In place of calculations or measurements, all entries below give a machine-learned model's estimate of what the named method would yield. Some random noise has been added.

The predicted interstitial binding energy (relative to the existing neutral cluster and a distant neutral interstitial, positive if bound) for the Pd interstitial bound to a monovacancy with two In substituted in its first shell in diamond cubic Si (Fd-3m), using estimated hybrid DFT (HSE06), is 2.8 eV.
For Cd on Si's site next to interstitial Li in diamond cubic Si (Fd-3m), the estimated hybrid DFT (HSE06) association energy (neutral defects, isolated defects minus complex) is about 1.7 eV.
The estimated hybrid DFT (HSE06) trapping energy (energy released when the neutral cluster binds one more neutral interstitial) for an extra Mo atom between lattice sites added to the vacancy-dopant cluster As2V in diamond-cubic Ge (Fd-3m) is 3.0 eV.
The entry for a W–Sb defect pair (W(Ge)–Sb(Ge)) in germanium records the estimated hybrid DFT (HSE06) binding energy (positive if they attract) (between neutral defects) as 1.1 eV.
For Be on Ge's site next to Mg on Ge's site in diamond-cubic Ge (Fd-3m), estimated hybrid DFT (HSE06) gives the E_b (positive means attraction) for neutral defects as about 0.87 eV.
With estimated hybrid DFT (HSE06), the binding energy (positive if they attract) (between neutral defects) for a nearest-neighbor Sc_{Si}–Zr_{Si} pair in silicon-I is about 2.4 eV.
Result for an extra Cl atom between lattice sites held at a cluster of one Te substituted next to a vacancy in silicon-I (remark: all defects neutral), estimated hybrid DFT (HSE06) level, interstitial-to-cluster binding energy: 3.4 eV.
For a complex of a barium-for-germanium substitution and a phosphorus-for-silicon substitution in zincblende Si₀.₅Ge₀.₅ (F-43m, an ordered alloy), the E_bind (> 0 is attractive) for neutral pair from neutral constituents at the estimated hybrid DFT (HSE06) level of theory is 2.47 eV.
Going by estimated hybrid DFT (HSE06), the interstitial trapping energy (energy before capture minus energy after, neutral charge states throughout) for the defect in α-Ge made by adding Cu at an interstitial site to the Bi4V complex should be 1.2 eV.
This section concerns Au on Si's site next to interstitial vanadium in zinc-blende SiGe (F-43m, an ordered alloy), whose binding energy (positive if they attract) (between neutral defects) in estimated hybrid DFT (HSE06) is about 2.0 eV.
Method: estimated hybrid DFT (HSE06); property: association energy (neutral pair from neutral constituents, energy released on pairing); structure: N on Ge's site next to W on Ge's site in zinc-blende SiGe (F-43m, an ordered alloy); value: 1.4 eV.
When the tungsten interstitial paired with a substitutional scandium impurity at the germanium site in zinc-blende SiGe (F4̄3m, alloy in an ordered configuration) is treated with estimated hybrid DFT (HSE06), the binding energy E_b (isolated defects minus complex) for neutral pair from neutral constituents is 1.6 eV.
Our estimated hybrid DFT (HSE06) estimate of the pair binding energy (positive means attraction) for neutral pair from neutral constituents for P on a lattice site adjacent to the Co interstitial in α-Ge is 0.98 eV.
The table lists the estimated hybrid DFT (HSE06) attachment energy (one extra neutral interstitial joining a neutral cluster, positive if bound) for an interstitial Zn atom trapped by a vacancy whose nearest neighbours include three C in diamond cubic Si as 5.3 eV.
Within estimated hybrid DFT (HSE06), the pair binding energy (neutral defects, energy released on pairing) for zinc at an interstitial site next to a ruthenium substitutional (Zn_i–Ru_Ge) in Ge (germanium) comes to about 1.5 eV.
Our estimated hybrid DFT (HSE06) estimate of the binding energy of the complex (positive means attraction) for neutral pair from neutral constituents for Br on Ge's site next to Mg on Ge's site in zinc-blende SiGe (F-43m, an ordered alloy) is about 1.8 eV.
Using estimated hybrid DFT (HSE06), we find that the binding energy (positive if they attract) (between neutral defects) for Cd on Si's site next to Te on Si's site in diamond cubic Si (Fd-3m) is 2.2 eV.
The table lists the estimated hybrid DFT (HSE06) association energy (isolated defects minus complex) for neutral defects for a complex of the cobalt interstitial and the manganese interstitial (Co(i)–Mn(i)) in elemental silicon-I as 1.78 eV.
